Machine-learning estimates (not first-principles results):

ML-r²SCAN+rVV10 run on film of V(110) on ZnF2(110) (remark: this method failed a lab check) finished: interface separation energy = 1.63 J/m^2
ML-r²SCAN+rVV10 run on ZrBiSe4 (C2/m) finished: K0 = 30.4 GPa
an ML model of the study of adsorption in HSE06 (starting from r²SCAN's structures) run on Al4ZnGe3W4 (P-4m2), (112) face finished: hybrid-DFT (HSE06) adsorption energy for *H = -0.92 eV
ML-r²SCAN with hybrid band edges run on Hf0.9Sc0.1O1.67N0.19/SiGe gate stack (remark: a learned potential made the glass; this method failed a lab check) finished: electron barrier height = 1.81 eV
ML-r²SCAN with HSE06 band edges run on Lu5Si3/ZnO(0001) contact (remark: this method failed a lab check) finished: Ec − EF at the interface = -0.36 eV
ML-r²SCAN+rVV10 run on Rb3Ag3Sb2 (Cmce) finished: mh = 1.50 m_e
ML-r²SCAN run on Se-doped Ag at 550 K finished: grain-boundary segregation free energy ΔG_seg = -0.33 eV
ML-r²SCAN+rVV10 run on Co6H6N2O3 (P-1) finished: mh = 5.0 m_e
ML-r²SCAN and r²SCAN+rVV10 run on KPrS2 (R-3m) finished: static dielectric constant = 11.8
ML-HSE run on SrNpN2 (P4/nmm), Mn on Sr's site (remark: further charges may be stable) finished: ε(1-/0) − Ev = 1.27 eV
ML-r²SCANh run on CaHgSi2P4 (I-4) finished: static dielectric constant = 16.2
an ML model of the study of a defect (r²SCAN, against HSE06's band edges) run on orthorhombic antiperovskite Ca3GeO (Pnma), zinc-on-calcium substitution (remark: further charges may be stable) finished: E_form (mid-gap Fermi level, growth conditions favoring the defect) = 1.36 eV
ML-r²SCAN run on Co4Au2Si7 (C2/m) finished: estimated VBM–CBM gap = 0.00 eV
ML-HSE run on C9H27In3Sn (R32) finished: estimated VBM–CBM gap = 4.28 eV
an ML model of the study of adsorption in HSE06 (starting from r²SCAN's structures) run on Mg3CuGa3 (C2/m), (20-1) surface finished: adsorption energy E_ads of H2O calculated with the HSE06 hybrid functional = -0.61 eV
ML-HSE run on Ba3Ni2TiO9 (P-3m1) finished: estimated VBM–CBM gap = 0.04 eV
an ML model of the study of adsorption in HSE06 (starting from r²SCAN's structures) run on cubic lanthanum gallate, (221) face finished: hybrid-DFT (HSE06) adsorption energy for *H = 0.24 eV
ML-r²SCAN with HSE06 band edges run on ZnPtF6 (R-3), Zn on Pt's site, in the growth that favours it most (remark: further charges may be stable) finished: defect formation energy at mid-gap = 1.41 eV
ML-r²SCAN run on La7Ru3 (Pnma) finished: K0 = 43.4 GPa
ML-r²SCAN+rVV10 run on 1L-ZrSe2 contacted by Cu3Au(111) finished: ideal work of separation (unrelaxed) = 0.89 J/m^2
ML-r²SCAN+rVV10 run on Sr2Sn2Bi (P4/mbm) finished: estimated VBM–CBM gap = 0.00 eV
ML-r²SCAN, from the Fermi surface run on TiCu8SiS10 (I-4) finished: ⟨ωp⟩ = 1.77 eV
ML-r²SCAN+U run on SrErScMoO7 (Cm) finished: formation energy from the elements = -3.20 eV/atom
ML-HSE run on AlNbO4 (Pnna), (121) surface, from the bulk band edges finished: VBM depth below vacuum = 8.81 eV
ML-r²SCAN+rVV10 run on amorphous Si63La33Mg4 oxide (remark: a learned potential made the glass) finished: mass density ρm = 3.93 g/cm^3
an ML model of the study of adsorption in HSE06 (starting from r²SCAN's structures) run on Ti4FeCu (P4/mmm), (101) face finished: hybrid-DFT (HSE06) adsorption energy for *N = -3.18 eV
ML-r²SCAN run on Cu4Pt3 (R-3m), (10-17) surface finished: surface energy γ = 1.65 J/m^2
ML-r²SCAN+rVV10 run on Sr2As3O9I (P-3) finished: mh = 2.01 m_e
ML-r²SCAN run on ordered In0.75Al0.25P (P-43m), at 300 K finished: κL (isotopically pure) = 37 W/(m K)
ML-PBEsol+U run on CuZn2GaTe4 (I-42m) (remark: without LO-TO splitting) finished: highest optical phonon frequency at Γ = 206 cm-1
ML-r²SCAN+U run on Bi2MnGaO6 (R3) (remark: without LO-TO splitting) finished: highest optical phonon frequency at Γ = 637 cm-1
ML-GGA-PBEsol run on SrSc3Co7Si3Ge2 (P4/nmm), (001) surface finished: workfunction = 2.18 eV